Machine-learning estimates, not calculations

[surrogate HSE06] zinc-blende gallium(III) arsenide, arsenic–indium complex (As_Ga–In_Ga) (remark: shallow levels aren't counted): E(+/0) - E_VBM = 0.81 eV
[ML-estimated HSE06] monoclinic zirconium oxide (P21/c, No. 14), boron–carbon complex (B_Zr–C_O): pair binding energy for EF = Ev + Eg/2 (positive = bound) = 4.26 eV
[estimated HSE06] wurtzite ZnO (P63mc), As on O's site next to Na on Zn's site (remark: shallow levels aren't counted): E(5+/4+) - E_VBM = 0.23 eV
[ML-predicted HSE06] cubic scandium(III) oxide, magnesium–manganese complex (Mg_Sc–Mn_i): pair binding energy for Mg_Sc^- + Mn_i^4+ → (Mg_Sc-Mn_i)^3+ (positive = bound) = 1.77 eV
[ML-predicted HSE06] 2H-WS2 (P63/mmc), Al on W's site next to Sr on W's site (remark: shallow levels aren't counted): E_CBM - E(0/-) = 1.36 eV
[ML-estimated HSE06] 4H-carborundum, substitutional lithium on the silicon site paired with substitutional vanadium on the silicon site (remark: shallow levels aren't counted): E(-/2-) - E_VBM = 1.42 eV
[ML-estimated HSE06] sphalerite zinc(II) selenide, iron–hydrogen complex (Fe_Zn–H_i): pair binding energy for Fe_Zn^0 + H_i^+ → (Fe_Zn-H_i)^+ (positive = bound) = 0.39 eV
[ML-HSE06] diamond-cubic elemental silicon (Fd-3m, No. 227), diffusion of silicon-site palladium via silicon vacancies, q = +2: migration barrier = 1.46 eV
[ML-HSE06] h-BN (P63/mmc), F on N's site next to interstitial Cl: pair binding energy for neutral defects (positive = bound) = 3.18 eV
[ML-HSE06] zinc-blende SiGe (F-43m), W on Ge's site next to interstitial F, an ordered alloy: pair binding energy for neutral defects (positive = bound) = 1.5 eV
[ML-HSE06] wurtzite AlN (P63mc), As on N's site next to P on N's site (remark: shallow levels aren't counted): E(2+/+) - E_VBM = 1.56 eV
[estimated HSE06] α-aluminium oxide (R-3c, No. 167), chlorine–iron complex (Cl_O–Fe_Al) (remark: shallow levels aren't counted): E(-/2-) - E_VBM = 7.99 eV